Estimated by a model fitted to DFT

LaBO₃(101) (Pnma)/NiSi₃P₄(100) (I-42m) stack
functional: ML-estimated r²SCAN+rVV10
work of separation W_sep: 0.6 J/m²

NbRu(101) (P4/mmm)/ScAuSn(100) (F-43m) stack
functional: ML-estimated r²SCAN+rVV10
remark: this method failed a lab check: work of separation
work of separation W_sep: 2.9 J/m²

CdTe(110) (F-43m)/CaCd₂Sb₂(10-11) (P-3m1) stack
functional: ML-estimated r²SCAN+rVV10
work of separation W_sep: 0.4 J/m²

P-3m1 TiS2(0001) on P4/nmm BaZrN2(001)
functional: ML-estimated r²SCAN+rVV10
work of separation W_sep: 1 J/m²